Estimates for ideal, clean interfaces

1. Fm-3m Pt(100) on R-3m RbSmS2(10-11): surrogate r2SCAN+rVV10 (remark: this method failed a lab check: work of separation) work of separation 1.45 J/m²
2. Ti (0001)/Ag3Sn (100) stack: surrogate r2SCAN+rVV10 work of separation 3.24 J/m²